Properties predicted by machine learning (not calculations):

compound, space group, theory, shear sound velocity [km/s]
Sc3Si9Ni8Pd4, C2/m, ML-r²SCAN, 3.36
TiZnMo6, "Imma, no. 74", ML-r²SCAN, 3.21
Rb4Ni7(PO4)6, "Cm, no. 8", ML-r2SCAN+U, 3.09
Ga10SbP9, "Cm, no. 8", ML-r2SCAN+rVV10, 3.54